Correction: the ML-estimated enthalpy of formation of Y5Se7 is -2.3 eV/atom.
The ML-estimated heat of formation exhibited by Sn3O is -0.63 eV per atom.